Estimated by a model fitted to DFT

P-421c Pd4Se(001) on C2/m CoGe(110)
functional: ML-predicted r2SCAN+rVV10
work of interfacial separation: 3.54 J/m^2

YB12(100) [Fm-3m]/HfGe2(010) [Cmcm] interface
functional: ML-predicted r2SCAN+rVV10
work of interfacial separation: 3.39 J/m^2

Ti3Al(0001) [P6_3/mmc]/Ge2ON2(110) [Cmc2_1] interface
functional: ML-predicted r2SCAN+rVV10
remark: this method failed a lab check: work of separation
work of interfacial separation: 3.16 J/m^2

Pnma Nb2C(201) on Pnma TcP3(100)
functional: ML-predicted r2SCAN+rVV10
remark: this method failed a lab check: work of separation
work of interfacial separation: 3.25 J/m^2

LaCu2(0001) [P6/mmm]/Tl2O(0001) [R-3m] interface
functional: ML-predicted r2SCAN+rVV10
remark: this method failed a lab check: work of separation
work of interfacial separation: 1.04 J/m^2

Mg(0001) [P6_3/mmc]/NbBO4(100) [I4_1/amd] interface
functional: ML-predicted r2SCAN+rVV10
remark: this method failed a lab check: work of separation
work of interfacial separation: 1.73 J/m^2

CrB4(100) [Pnnm]/BaCu2O2(001) [I4_1/amd] interface
functional: ML-predicted r2SCAN+rVV10
remark: this method failed a lab check: work of separation
work of interfacial separation: 3.37 J/m^2

P63/mmc Zr3Al3C5(0001) on Fm-3m AgBr(100)
functional: ML-predicted r2SCAN+rVV10
remark: this method failed a lab check: work of separation
work of interfacial separation: 1.73 J/m^2

Zr5Si3(10-10) [P6_3/mcm]/SrRuO3(100) [Pnma] interface
functional: ML-predicted r2SCAN+rVV10
work of interfacial separation: 3.95 J/m^2

BaSnO3(100) [Pm-3m]/Bi2Se3(0001) [R-3m] interface
functional: ML-predicted r2SCAN+rVV10
work of interfacial separation: 0.35 J/m^2

Mg(0001) deposited on Ti-terminated 211 MAX-structured Ti2AlC(0001)
functional: ML-predicted r2SCAN+rVV10
remark: this method has passed no lab check, and failed one on pairs that react
work of separation (WoS): 2.65 J/m^2

Nb3B4(001) [Immm]/Mg(10-10) [P6_3/mmc] interface
functional: ML-predicted r2SCAN+rVV10
work of interfacial separation: 2.81 J/m^2

Ru2Si(001) [Pnma]/YSi2(10-11) [P6/mmm] interface
functional: ML-predicted r2SCAN+rVV10
work of interfacial separation: 3.68 J/m^2

CoPt(101) [P4/mmm]/TiAlN2(110) [P4/mmm] [rock salt (100)] interface
functional: ML-predicted r2SCAN+rVV10
work of interfacial separation: 2.36 J/m^2

LuIr2(111) [Fd-3m]/Al(100) [Fm-3m] interface
functional: ML-predicted r2SCAN+rVV10
work of interfacial separation: 4.2 J/m^2

R-3m PdCoO2(0001) on Fm-3m PbF2(111)
functional: ML-predicted r2SCAN+rVV10
remark: this method failed a lab check: work of separation
work of interfacial separation: 1.32 J/m^2

P-31m BaSb2O6(10-11) on Pca21 ZrO2(110)
functional: ML-predicted r2SCAN+rVV10
work of interfacial separation: 1.76 J/m^2

Pm-3m VIr3(100) on I-4 ZnAl2Se4(100)
functional: ML-predicted r2SCAN+rVV10
remark: this method failed a lab check: work of separation
work of interfacial separation: 2.53 J/m^2

Zr2InN(0001) [P6_3/mmc]/TiAl(110) [P4/mmm] interface
functional: ML-predicted r2SCAN+rVV10
work of interfacial separation: 3.74 J/m^2

AuSn4(110) [Ccce]/La(0001) [P6_3/mmc] interface
functional: ML-predicted r2SCAN+rVV10
work of interfacial separation: 2.68 J/m^2

Pm-3m TmIn3(110) on Fm-3m DyH2(111)
functional: ML-predicted r2SCAN+rVV10
work of interfacial separation: 1.44 J/m^2

P4/mmm PdHg(111) on Fm-3m TaN(100)
functional: ML-predicted r2SCAN+rVV10
work of interfacial separation: 1.94 J/m^2

ScB12(110) [Fm-3m]/Au(100) [Fm-3m] interface
functional: ML-predicted r2SCAN+rVV10
work of interfacial separation: 2.87 J/m^2

Pt2Si(112) [I4/mmm]/AcH2(111) [Fm-3m] interface
functional: ML-predicted r2SCAN+rVV10
work of interfacial separation: 2.49 J/m^2

Pt(110) [Fm-3m]/NaMgF3(001) [Pnma] interface
functional: ML-predicted r2SCAN+rVV10
remark: this method failed a lab check: work of separation
work of interfacial separation: 0.68 J/m^2

Ti(0001) deposited on rock salt-structured KBr(001)
functional: ML-predicted r2SCAN+rVV10
remark: this method failed a lab check: a work of adhesion's change between two substrates
work of separation (WoS): 0.59 J/m^2

Pmmn RuB2(001) on Pnma LaFeO3(110)
functional: ML-predicted r2SCAN+rVV10
remark: this method failed a lab check: work of separation
work of interfacial separation: 2.01 J/m^2

Mg(0001) [P6_3/mmc]/TmTl(110) [Pm-3m] interface
functional: ML-predicted r2SCAN+rVV10
work of interfacial separation: 1.46 J/m^2

AgGaTe2(101) [I-42d]/ZrSe3(001) [P2_1/m] interface
functional: ML-predicted r2SCAN+rVV10
work of interfacial separation: 0.24 J/m^2

CoSn2(100) [I4/mcm]/BaCu2Se2(100) [Pnma] interface
functional: ML-predicted r2SCAN+rVV10
remark: this method failed a lab check: work of separation
work of interfacial separation: 1.36 J/m^2

P42/mnm MgH2(110) on F-43m SiC(110)
functional: ML-predicted r2SCAN+rVV10
work of interfacial separation: 2.12 J/m^2

TaS2(0001) [P6_3/mmc]/NiSi(001) [Pnma] interface
functional: ML-predicted r2SCAN+rVV10
work of interfacial separation: 1.34 J/m^2